Surrogate-model predictions

Al(001) deposited on Sr-terminated SrZrO3(010) by ML-estimated r2SCAN+rVV10 (remark: this method failed a lab check: a work of adhesion's change between two substrates) -> work of separation W_sep 1.06 J/m²
film of cubic ScPt(110) on hexagonal Hf(0001) by ML-estimated r2SCAN+rVV10 -> work of separation W_sep 3.38 J/m²
film of polar orthorhombic ZrO2(100) on cubic Xe(111) by ML-estimated r2SCAN+rVV10 -> work of separation W_sep 0.22 J/m²
film of orthorhombic Ge2ON2(010) on hexagonal ZnO(10-10) by ML-estimated r2SCAN+rVV10 -> work of separation W_sep 2.55 J/m²
P-3m1 ThCu2P2(0001) on 4H SiC(0001)B by ML-estimated r2SCAN+rVV10 -> work of separation W_sep 1.78 J/m²
film of body-centered cubic Ra(100) on monoclinic NbSb2(20-1) by ML-estimated r2SCAN+rVV10 -> work of separation W_sep 1.33 J/m²
film of rhombohedral LiCoO2(0001) on cubic Rb2O(111) by ML-estimated r2SCAN+rVV10 -> work of separation W_sep 1.11 J/m²
Ce(111) deposited on Al-terminated Ti2AlC(0001) by ML-estimated r2SCAN+rVV10 (remark: this method has passed no lab check, and failed one on pairs that react) -> work of separation W_sep 2.52 J/m²
film of monoclinic Ni3Sn4(20-1) on orthorhombic Ag2BaSnS4(010) by ML-estimated r2SCAN+rVV10 (remark: this method failed a lab check: work of separation) -> work of separation W_sep 1.04 J/m²
film of orthorhombic Cu2ZnSiS4(010) on trigonal MgCl2(0001) by ML-estimated r2SCAN+rVV10 -> work of separation W_sep 0.23 J/m²
film of TiO2(100) [P42/mnm] on cubic KCl(100) by ML-estimated r2SCAN+rVV10 -> work of separation W_sep 0.36 J/m²
film of cubic LaRu2(110) on monoclinic Y2MoO6(010) by ML-estimated r2SCAN+rVV10 (remark: this method failed a lab check: work of separation) -> work of separation W_sep 2.16 J/m²
film of rhombohedral SrSn2As2(0001) on cubic PbS(111) by ML-estimated r2SCAN+rVV10 (remark: this method failed a lab check: work of separation) -> work of separation W_sep 0.45 J/m²
film of hexagonal NiSb(10-10) on Mn5Si3-type Ti5Si3(10-10) by ML-estimated r2SCAN+rVV10 -> work of separation W_sep 2.83 J/m²
film of cubic ThN(111) on monoclinic MoO2(100) by ML-estimated r2SCAN+rVV10 -> work of separation W_sep 3.24 J/m²
CoAl(110) deposited on ScPO4(100) by ML-estimated r2SCAN+rVV10 (remark: this method failed a lab check: a work of adhesion's change between two substrates) -> work of separation W_sep 0.62 J/m²
Pm-3m ScPd3(100) on F-43m BAs(110) by ML-estimated r2SCAN+rVV10 (remark: this method failed a lab check: work of separation) -> work of separation W_sep 2.42 J/m²
film of trigonal Ag2F(10-10) on hexagonal MgTe(10-10) by ML-estimated r2SCAN+rVV10 (remark: this method failed a lab check: work of separation) -> work of separation W_sep 1.15 J/m²
film of L12 ThRh3(100) on tetragonal MnPd(101) by ML-estimated r2SCAN+rVV10 -> work of separation W_sep 4.07 J/m²
film of cubic SrF2(110) on orthorhombic CaSnO3(100) by ML-estimated r2SCAN+rVV10 -> work of separation W_sep 1.03 J/m²
film of hexagonal Co(0001) on rhombohedral BiI3(0001) by ML-estimated r2SCAN+rVV10 (remark: this method failed a lab check: work of separation) -> work of separation W_sep 0.86 J/m²
film of cubic YSb(100) on rhombohedral Ni3S2(10-11) by ML-estimated r2SCAN+rVV10 -> work of separation W_sep 1.15 J/m²
film of MgCu2-type YPt2(110) on cubic SrN2O6(110) by ML-estimated r2SCAN+rVV10 (remark: this method failed a lab check: work of separation) -> work of separation W_sep 1.55 J/m²
film of tetragonal BaMoO4(101) on orthorhombic GeS(001) by ML-estimated r2SCAN+rVV10 -> work of separation W_sep 0.33 J/m²